Machine-learning estimates, not calculations

| Compound | Space group | System | Theory | Remark | Result |
|---|---|---|---|---|---|
| 4H-SiC | - | first-neighbour pair formed by substitutional Ga on the Si site and the Te_C substitutional defect | ML-predicted HSE06 | - | binding energy for Ga_Si(-1) + Te_C(+2) → Ga_Si–Te_C(+1) 1.33 eV |
| monoclinic HfO2 | P21/c | F substituting for O as a nearest neighbour of Ag on the Hf sublattice | surrogate HSE06 | - | binding energy (attraction positive) for Ag_Hf(-3) + F_O(+1) → Ag_Hf–F_O(-2) 1.38 eV |
| InGaZnO4 | P2/m | Se atom occupying an O site next to Si at a Ga site, an ordered alloy | ML-predicted HSE06 | shallow levels aren't counted | transition level above valence band (+2/+1) 0.53 eV |
| β-Ga2O3 | C2/m | Re_Ga-Ti_Ga complex | ML-predicted HSE06 | - | binding energy with the Fermi level at the conduction band's bottom 0.05 eV |
| zinc-blende SiGe | - | H atom at an interstitial site beside a Fe atom at an interstitial site, an ordered alloy | surrogate HSE06 | - | binding energy for Fe_i(0) + H_i(+1) → Fe_i–H_i(+1) 0.59 eV |
| cubic diamond (C) | - | 1NN complex of Be at an interstitial site with a single H interstitial | ML-HSE06 | - | binding energy (positive if they attract) (Fermi level at the conduction band's bottom) 1.26 eV |
| silicon | - | Pd_Si-Li_i pair | ML-estimated HSE06 | - | binding energy for all-neutral constituents 0.97 eV |
| wurtzite GaN | P63mc | one N atom in an interstitial position directly beside one F atom in an interstitial position | surrogate HSE06 | - | binding energy associated with F_i(+1) + N_i(+1) → F_i–N_i(+2) 1.69 eV |
| Hf0.5Zr0.5O2 in hafnia's polar orthorhombic form, with Hf and Zr in alternate (001) planes | - | In_Zr-Re_Hf pair | ML-HSE06 | - | binding energy (positive if they attract) (In_Zr(-1) + Re_Hf(+2) → In_Zr–Re_Hf(+1)) 0.45 eV |
| θ-Al2O3 | - | nearest-neighbor pair of silicon at an oxygen site and an indium atom occupying an aluminum site | surrogate HSE06 | shallow levels aren't counted | CBM-referenced depth of ε(+2/0) 3.9 eV |
| BeO | P63mc | O-site C with an adjacent O vacancy in the -2 charge state, wurtzite | ML-r2SCAN | - | activation energy for migration 5.58 eV |
| A-La2O3 | - | nearest-neighbour pair of the N_i defect and the Na_La substitutional defect | estimated HSE06 | shallow levels aren't counted | transition level above valence band (+3/+1) 1.18 eV |
| α-quartz SiO2 | - | single K interstitial in the first coordination shell of a single H interstitial | estimated HSE06 | - | binding energy of the +2 complex -0.99 eV |
| ZnTe | F-43m | Ge on the Zn site paired with a Zn vacancy [0], zinc-blende | ML-r2SCAN | - | migration barrier 1.68 eV |
| baddeleyite (ZrO2) | - | W at a site normally held by Zr directly beside a single Si atom replacing Zr | ML-estimated HSE06 | shallow levels aren't counted | energy of the -1/-2 transition above the valence band top 4.81 eV |
| rhombohedral LaAlO3 | - | C on O's site next to Na on Al's site | ML-estimated HSE06 | - | complex binding energy for total charge +4 3.89 eV |
| zinc-blende ZnSe | - | complex of an As atom occupying a Zn site and a F_i interstitial | surrogate HSE06 | shallow levels aren't counted | transition level above valence band (0/-1) 2.1 eV |
| rutile SnO2 | - | nearest-neighbour configuration of the Br_O substitutional defect and Cu on the Sn sublattice | estimated HSE06 | shallow levels aren't counted | transition level below conduction band (0/-1) 1.18 eV |
| wurtzite ZnO | P63mc | nearest-neighbor pair of nitrogen at an oxygen site and substitutional fluorine on the oxygen sublattice | ML-predicted HSE06 | shallow levels aren't counted | location of ε(+1/0) above the valence band edge 0.9 eV |
| quartz-type GeO2 | - | nearest-neighbor pair of a potassium interstitial and interstitial beryllium | surrogate HSE06 | shallow levels aren't counted | transition level above valence band (+1/-1) 5.47 eV |
| TiO2 | P42/mnm | mobile interstitial Mn [+3], rutile | surrogate HSE06 | - | migration enthalpy 1.04 eV |
| ceria (CeO2) | - | Ce on O's site next to I on O's site | ML-predicted HSE06 | shallow levels aren't counted | thermodynamic 0/-1 level above the valence band 3.24 eV |
| bixbyite In2O3 | - | Na_In-Sb_In complex | ML-HSE06 | - | binding energy with the Fermi level at the conduction band's bottom 1.71 eV |
| 2H-WSe2 | - | chlorine replacing a selenium atom beside barium on the tungsten site | estimated HSE06 | shallow levels aren't counted | transition level above valence band (+1/0) 0.24 eV |